Neural-network predictions for known or invented materials (not first-principles results):

crystal; method; remark; energy of formation [eV per atom]
amorphous Ge–Sb–Te (24 at.% Ge, 52 at.% Sb and 24 at.% Te); ML-r²SCAN+rVV10; a learned potential made the glass; 0.11
amorphous bismuth phosphorus boron aluminum oxide (P/(Bi+P+B+Al) = 0.1, B/(Bi+P+B+Al) = 0.07, Al/(Bi+P+B+Al) = 0.05); ML-r²SCAN+rVV10; a learned potential made the glass; -1.64
amorphous silicon zinc zirconium oxide (Zn/(Si+Zn+Zr) = 0.16, Zr/(Si+Zn+Zr) = 0.04); ML-r²SCAN+rVV10; a learned potential made the glass; -2.82
amorphous Sn–Te–Se (7 at.% Sn, 66 at.% Te and 27 at.% Se); ML-r²SCAN+rVV10; a learned potential made the glass; 0.05
amorphous hafnium zirconium titanium oxide (Hf0.49Zr0.26Ti0.25O2); ML-r²SCAN+rVV10; a learned potential made the glass; -3.61
amorphous Ge–As–Te–S (5 at.% Ge, 7 at.% As, 22 at.% Te and 66 at.% S); ML-r²SCAN+rVV10; a learned potential made the glass; 0.05
amorphous ZnInGaSnOx (Zn:In:Ga:Sn = 34:28:19:19); ML-r²SCAN+rVV10; a learned potential made the glass; -1.75
amorphous Si85Al15 oxynitride with 10% N; ML-r²SCAN+rVV10; a learned potential made the glass; -2.75
amorphous Si-Sc-O-N (cation ratio Si:Sc = 59:41, N/(N+O) = 0.22); ML-r²SCAN+rVV10; a learned potential made the glass; -2.84
amorphous SnNbGaOx (Sn:Nb:Ga = 50:31:19); ML-r²SCAN+rVV10; a learned potential made the glass; -2.15
amorphous La69Co18Y13 oxide; ML-r²SCAN+rVV10; a learned potential made the glass; -3.42
amorphous In–Se–S (39 at.% In, 42 at.% Se and 19 at.% S); ML-r²SCAN+rVV10; a learned potential made the glass; -0.58
amorphous Ti–Si–N–H (8 at.% Ti, 57 at.% Si, 9 at.% N and 26 at.% H, ρ = 2.254 g/cm³); ML-r²SCAN+rVV10; a learned potential made the glass; -0.08
amorphous Si39Ge12Te49; ML-r²SCAN+rVV10; a learned potential made the glass; 0.07
amorphous Ta–Se–S (13 at.% Ta, 58 at.% Se and 29 at.% S); ML-r²SCAN+rVV10; a learned potential made the glass; -0.25
amorphous Co–Si–N (83 at.% Co, 3 at.% Si and 14 at.% N); ML-r2SCAN meta-GGA; a learned potential made the glass; 0.11